Surrogate-model predictions for possibly hypothetical materials:

Pt3Nb3H2 (Immm) by ML-DFT-r2SCAN -> Drude plasma energy (maximum over directions) 5.43 eV
MgAg6Al5 (Cmmm) by ML-DFT-r2SCAN -> Drude plasma energy (maximum over directions) 6.98 eV
ScNiRuAl (Pmmm) by ML-DFT-r2SCAN -> Drude plasma energy (maximum over directions) 3.62 eV
Pr3Co4Ni10B8 (Imm2) by ML-DFT-r2SCAN -> Drude plasma energy (maximum over directions) 2.45 eV
V7Al (R-3m) by ML-DFT-r2SCAN -> Drude plasma energy (maximum over directions) 3.58 eV
Ba2Fe3Co3Ag6As6 (C2/m) by ML-DFT-r2SCAN -> Drude plasma energy (maximum over directions) 2.05 eV
La4MgPd3 (Pm) by ML-DFT-r2SCAN -> Drude plasma energy (maximum over directions) 2.52 eV
YScPt4V2 (P-6m2) by ML-DFT-r2SCAN -> Drude plasma energy (maximum over directions) 2.90 eV
Co5Pt (Cmmm) by ML-DFT-r2SCAN -> Drude plasma energy (maximum over directions) 6.78 eV
Ac8Te3As2Se3 (C2/m) by ML-r²SCAN+rVV10 -> Drude plasma energy (maximum over directions) 3.45 eV
MnY4Rh3 (R-3m) by ML-DFT-r2SCAN -> Drude plasma energy (maximum over directions) 3.97 eV
KCuZnAs (R3m) by ML-r²SCAN+rVV10 -> Drude plasma energy (maximum over directions) 4.70 eV
ScFeAl (Cmcm) by ML-DFT-r2SCAN -> Drude plasma energy (maximum over directions) 3.49 eV
Hf4Co3Rh (R-3m) by ML-DFT-r2SCAN -> Drude plasma energy (maximum over directions) 4.00 eV
Sr5Au5Ga2 (Cm) by ML-DFT-r2SCAN -> Drude plasma energy (maximum over directions) 3.06 eV
Ba4La8Zn3Au9 (P-6m2) by ML-DFT-r2SCAN -> Drude plasma energy (maximum over directions) 2.45 eV
MgTa3In2Au6 (P21) by ML-DFT-r2SCAN -> Drude plasma energy (maximum over directions) 4.33 eV
La3Y3Th9Zn3Ga2 (P-62m) by ML-DFT-r2SCAN -> Drude plasma energy (maximum over directions) 2.64 eV
Hf5S6Zn (Immm) by ML-DFT-r2SCAN -> Drude plasma energy (maximum over directions) 4.56 eV
La2Pt3Au (Fmmm) by ML-DFT-r2SCAN -> Drude plasma energy (maximum over directions) 3.43 eV
Fe12Zn3In (P4/mmm) by ML-DFT-r2SCAN -> Drude plasma energy (maximum over directions) 5.03 eV
CaLi4Y3Se8 (R32) by ML-r²SCAN+rVV10 -> Drude plasma energy (maximum over directions) 1.88 eV
ZrRh4Ir (P4/mmm) by ML-DFT-r2SCAN -> Drude plasma energy (maximum over directions) 6.07 eV
Sc6C2O3Hf (C2/m) by ML-DFT-r2SCAN -> Drude plasma energy (maximum over directions) 3.58 eV